formula & symmetry & system & functional & remark & result \\
\hline
amorphous Sb25Si26Se49 & - & - & ML-r2SCAN+D3 & a learned potential made the glass & predicted gap without tail states 1.59 eV \\
As–Se–S glass (25 at.% As, 68 at.% Se and 7 at.% S) & - & - & ML-r2SCAN+rVV10 & a learned potential made the glass & per-atom formation energy 0.02 eV/atom \\
CeZnGa & P6_3/mmc & - & ML-r2SCAN meta-GGA & - & bulk modulus B0 65 GPa \\
Re(0001) on PtCoO2(11−20) (delafossite structure) & - & - & ML-r2SCAN+rVV10 & this method failed a lab check & work of interfacial separation per unit area 3.30 J/m² \\
WIr3 deposited on H-terminated diamond(001) & - & - & ML-r2SCAN with HSE06 band edges & this method failed a lab check & Schottky barrier to the conduction band 4.85 eV \\
CsScSnTa2WO12 & P-42_1m & - & ML-r2SCAN meta-GGA & - & G-modulus 68 GPa \\
CsAuTeS2 & C2/m & (20-1) surface plane, from the bulk band edges & ML-HSE06 hybrid DFT & - & ionisation energy 4.56 eV \\
LiYF4(112) with a Pb(001) overlayer & - & - & ML-r2SCAN+rVV10 with HSE06 band edges & - & Schottky barrier to the conduction band 3.77 eV \\